Machine-learning estimates.

Task: estimate the ML-r2SCAN meta-GGA result for orthorhombic Ti₅Mo₅Si₆ (Amm2).
Answer: ωp,max 2.36 eV

Task: estimate the ML-r2SCAN meta-GGA result for hexagonal Ta₄PtZn₂ (P6₂22).
Answer: ωp,max 3.66 eV

Q: What does ML-r2SCAN meta-GGA give for trigonal Sr₂Cu₇Al₁₂ (P-3)?
A: The ωp,max is 5.54 eV.

Task: estimate the ML-r2SCAN meta-GGA result for rhombohedral Ru₂ZnC (R3m).
Answer: ωp,max 5.77 eV

Q: What does ML-r2SCAN meta-GGA give for trigonal ScMgPd₂In₂ (P-3m1)?
A: The ωp,max is 5.71 eV.

Task: estimate the ML-r2SCAN meta-GGA result for orthorhombic Mg₂Sc₅Ti₅Ni₆As₆ (Immm).
Answer: ωp,max 2.24 eV

Task: estimate the ML-r2SCAN meta-GGA result for monoclinic Er₂CoSi₂ (C2/m).
Answer: ωp,max 2.21 eV

Q: What does ML-r2SCAN meta-GGA give for trigonal Y₂Ni₃Zn₂ (P-3m1)?
A: The ωp,max is 4.59 eV.

Q: What does ML-r2SCAN meta-GGA give for orthorhombic Mo₁₂Rh₃Ir (Pmmm)?
A: The ωp,max is 4.94 eV.

Q: What does ML-r2SCAN meta-GGA give for tetragonal Pt₅SnSi (P4/mmm)?
A: The ωp,max is 3.10 eV.

Task: estimate the ML-r2SCAN meta-GGA result for orthorhombic V₆NbGe (Cmmm).
Answer: ωp,max 3.62 eV

Q: What does ML-r2SCAN meta-GGA give for monoclinic SrSc₄Zn₁₄In₂Au₂ (C2/m)?
A: The ωp,max is 4.18 eV.